Approximate values from a learned model (not simulated directly)

Calculations on O migration by the vacancy mechanism in CsCaAsO4 in P21/m (charge: -2, path: the easiest) with ML-r²SCAN on a learned potential's paths yield a barrier height for migration of 0.47 eV. With ML-r²SCAN+rVV10, we obtain for a plumbous oxide(010) slab in Pmc2₁, #26 an ionization potential (IP) of 4.95 eV. With ML-r2SCAN, we obtain for a La₂FeCo₂(114) slab in Immm, #71 a γ_surf of 0.98 J/m². Calculations on Cs₂MgO₂ in Ibam, #72 with ML-HSE06 yield an estimated VBM–CBM gap of 3.86 eV. Calculations on CdSe/In0.5Al0.5As on InP0.625Sb0.375(001) with ML-HSE06 + spin-orbit coupling (remark: this method failed a lab check) yield a band offset VBM(CdSe) − VBM(In₀.₅Al₀.₅As) of -0.70 eV. With ML-r2SCAN, we obtain for an YSc₂Cu(350) slab in Cmcm, #63 a γ_surf of 1.27 J/m². Calculations on zinc metaphosphate in P3m1, #156 with ML-r2SCAN yield an estimated VBM–CBM gap of 5.28 eV. With ML-HSE06, we obtain for Ac2In2Te5 in P-3m1 an estimated VBM–CBM gap of 0.07 eV. Calculations on a neutral missing oxygen atom (V(O)) in GeNb₂O₇ in P2₁/c, #14 (O-rich chemical potentials) with ML-r²SCAN+rVV10 yield a formation energy of 4.29 eV. Calculations on Ti₂AlN (0001) on a hexagonal gallium nitride (101̄0) substrate with ML-r²SCAN+rVV10 (remark: this method failed a lab check) yield a work of separation of 3.97 J/m². With ML-r²SCAN+U and HSE06, we obtain for Zn₃CoAl₈O₁₆ in P4̄m2, #115 a static ε_r of 8.5. With ML-r²SCAN+rVV10, we obtain for a ZnIn₂GeN₄(102) slab in I4̄, #82 a γ_surf of 1.96 J/m². With ML-r²SCAN+rVV10, we obtain for NdIn₄Ga₃Cu₈S₁₆ in P3, #143 an isotropic average of the lattice thermal conductivity tensor at 300 K without isotopic disorder (phonon Boltzmann equation, r2SCAN meta-GGA) of 2.51 W/(m K). With ML-r2SCAN, we obtain for BeAl₂Ge₃₄C₃₆ in Cm, #8 an optical dielectric constant calculated with r2SCAN of 7.47. With ML-r²SCAN+rVV10, we obtain for Yb₃Si₅ (101̄0) on an antimony telluride (0001) substrate (remark: this method failed a lab check) a work of separation of 0.85 J/m². Calculations on Cu and V on each other's sites in V₂Cu in I4/mmm, #139 (charge: 0) with ML-r2SCAN yield a total energy change on exchanging the positions of two nearby atoms of 0.73 eV. With ML-r²SCAN+rVV10 with HSE06 band edges, we obtain for lithium incorporated on the magnesium sublattice (Li(Mg)) in MgSrTe₂ in R3m, #160 (at the allowed chemical potentials that minimize its formation energy) (remark: further charges may be stable) a formation energy (E_F = E_g/2) of -0.02 eV. With ML-r2SCAN, we obtain for Ga and Zr on each other's sites in Zr₃GaC in Cmcm, #63 (charge: 0) a total energy change on exchanging the positions of two nearby atoms of 4.12 eV. Calculations on tantalum (100) on a beryllium sulfide (100) substrate with ML-r²SCAN+rVV10 (remark: this method failed a lab check) yield a work of separation of 2.31 J/m². With ML-r2SCAN, we obtain for SrMgCoH₆ in P4/nmm, #129 a ΔH_f of -0.37 eV per atom. With ML-HSE06, we obtain for BaMg₇Bi₇AtF₄₈ in P1, #1 an estimated VBM–CBM gap of 2.21 eV. With ML-r²SCAN with HSE06 band edges, we obtain for a film of titanium aluminide on aluminum nitride (101̄0) (remark: this method failed a lab check) a φ_Bn of 2.53 eV. Calculations on In4GaP5 in I-4 with ML-r2SCAN yield a compression modulus of 72 GPa. With ML-HSE06 + spin-orbit coupling, we obtain for the CdZnO (Cd fraction 0.125)/AlGaN (Al fraction 0.75) interface, pseudomorphic on GaN(0001) (remark: this method failed a lab check) a band offset VBM(Cd₀.₁₂₅Zn₀.₈₇₅O) − VBM(Al₀.₇₅Ga₀.₂₅N) of 0.61 eV. With ML-r2SCAN, we obtain for a film of nickel monosilicide on α-Ga₂O₃ (0001) a specific interface energy γ_i of -0.43 J/m². Calculations on Ti₃Ni₂Ga₃ in P4̄3m, #215 with ML-r2SCAN yield a Drude plasma energy ħΩ_p of 1.93 eV. With ML-HSE06, we obtain for Tl₂Sc(NbO₄)₂·6H₂O in P2₁/c, #14 an estimated VBM–CBM gap of 4.38 eV. Calculations on VOs₁₂Y₃ in P4/mmm, #123 with ML-r2SCAN yield a ΔH_f of -0.02 eV per atom. With ML-r²SCAN+rVV10 with HSE06 band edges, we obtain for a cubic strontium zirconate (110)/yttrium orthosilicate (201̄) heterostructure a band offset VBM(SrZrO₃) − VBM(Y₂SiO₅) of 0.45 eV. Calculations on Al0.25Ga0.75P/AlAs0.625P0.375 on GaP(001) with ML-HSE06 + spin-orbit coupling (remark: this method failed a lab check) yield a band offset CBM(AlAs₀.₆₂₅P₀.₃₇₅) − CBM(Al₀.₂₅Ga₀.₇₅P) of -0.42 eV. With ML-r²SCAN+rVV10, we obtain for Ba₁₆GaAsN₄ in I4̄2m, #121 a compression modulus of 12.8 GPa. Calculations on melt-quenched amorphous Ge₃₉Sb₁₃Se₄₈ with an ML model of a learned potential yield a density of 4.84 g/cm3.